Values estimated by a neural network for materials that may not exist (not calculations)

| Crystal | Symmetry | Case | Theory | Remark | Result |
|---|---|---|---|---|---|
| amorphous Sn47Ga24Si15Al14 oxide | - | - | ML-r²SCAN+rVV10 | a learned potential made the glass | formation energy -2.15 eV/atom |
| CaTaZn2WAu10 | C2 | - | ML-r²SCAN | - | plasma frequency 3.31 eV |
| Al3 Au1 Sr1 | I4mm | - | ML-PBEsol with spin–orbit coupling | - | intrinsic resistivity at 300 K 12.6 μΩ·cm |
| Bi3 Sc1 Sn2 | R-3m | - | ML-r²SCAN+rVV10 | - | shear modulus G 21.4 GPa |
| Cd2Cl(OH)3 in bilayer form | - | - | ML-r²SCAN+rVV10 | this method failed a lab check | reversible work of separation per unit interface area 0.451 J/m2 |
| Nb1 Si1 | C2/m | - | ML-r²SCAN | - | estimated band gap 0.00 eV |
| CaF2 | Pnma | interstitial Li | an ML model of the study of a defect (r²SCAN, against HSE06's band edges) | further charges may be stable | ΔEf of the defect at midgap under optimal growth conditions for its formation -1.04 eV |
| Ag2 Ca1 O2 | I41/amd | - | ML-r²SCAN+U+rVV10 | - | bulk elastic modulus 89 GPa |
| Ag2BeGeS4 | I-4 | Y on S's site | ML-r²SCAN with HSE06 band edges | further charges may be stable | acceptor ionization energy (0/-1) 1.83 eV |
| zirconium | P63/mmc | dilute Ag solute | ML-r²SCAN | - | heat of solution with respect to the pure elemental solute 0.29 eV |
| manganese metal | I-43m | dilute Ge solute | ML-r²SCAN | - | heat of solution with respect to the pure elemental solute -0.69 eV |
| Ba2Pt8P | P-4 | - | ML-r²SCAN | - | shear modulus G 48.1 GPa |